Estimates, from a fitted model

For each compound: ML-estimated formation enthalpy per atom [eV/atom]; ML-estimated melting temperature [K]; ML-estimated bulk modulus [GPa]; ML-estimated thermal conductivity k [W/m·K]; ML-estimated highest phonon frequency [meV]
Ga4S2Sb: -0.56 1000 52 2.2 42
InS2: -0.58 1100 52 2.4 52
Ni0.6Zn0.4O: -1.46 1900 185 10 64
Bi2FeO4: -1.35 1200 55 1.9 78
Cs2F14Sn3: -2.82 820 17.1 1.9 80
BrCs6Dy21S34: -2.26 2000 49.1 1.2 42
Cs2I6LaNa: -1.74 900 11.9 0.42 19
CeHO (Fm-3m): -2.44 2000 91 4.0 120